Values estimated by a neural network for materials that may not exist

Ti2Ni2Cu2GaAl (space group P-4m2)
functional: ML-DFT-r2SCAN
bulk modulus B: 165 GPa

Y2CoGe2 (space group C2/m)
functional: ML-DFT-r2SCAN
bulk modulus B: 91 GPa

LiBa3AlSb2Se2 (space group R3m)
functional: ML-DFT-r2SCAN
bulk modulus B: 37 GPa

Ir2Sn3Ge (space group R3m)
functional: ML-DFT-r2SCAN
bulk modulus B: 125 GPa

Na5Ti2V3O20 (space group P2_1/c)
functional: ML-DFT-r2SCAN
bulk modulus B: 44 GPa

Zr3WOs3 (space group R-3)
functional: ML-DFT-r2SCAN
bulk modulus B: 225 GPa

Mn13Si3 (space group Pmm2)
functional: ML-DFT-r2SCAN
bulk modulus B: 88 GPa

Sr4Sb2O (space group I-4)
functional: ML-r2SCAN+rVV10
bulk modulus B: 40 GPa

CsRb2Sr4NCl8 (space group P-1)
functional: ML-DFT-r2SCAN
bulk modulus B: 23 GPa

K2EuBr4 (space group Pbam)
functional: ML-r2SCAN+rVV10
bulk modulus B: 19 GPa

La3InO (space group Pm-3m)
functional: ML-r2SCAN+rVV10
bulk modulus B: 73 GPa

Ba6CuPt8 (space group P21/m)
functional: ML-DFT-r2SCAN
bulk modulus B: 62 GPa

Cs2MgSnS4 (space group C2)
functional: ML-r2SCAN+rVV10
bulk modulus B: 19 GPa

BaMg3Ag (space group P2_1/m)
functional: ML-DFT-r2SCAN
bulk modulus B: 29 GPa

Rb4HgTeSeS (space group Fm-3m)
functional: ML-r2SCAN+rVV10
bulk modulus B: 18 GPa

Mn5Zr4Ru (space group P4/mmm)
functional: ML-DFT-r2SCAN
bulk modulus B: 93 GPa